Dy2CuB4O10 (P21/c) is associated with an ML-estimated Young's modulus of 195 GPa.

the ytterbium cobalt silicide Yb3Co6Si5 is associated with an ML-estimated Young's modulus of 184 GPa.